Crystal; Symmetry; System; Functional; Isotope-pure κph at room temperature, averaged over directions (BTE, r2SCAN) [W/(m K)]
C5H11CuN3O3; P-1, no. 2; temperature: 300; ML-DFT-r2SCAN; 1.73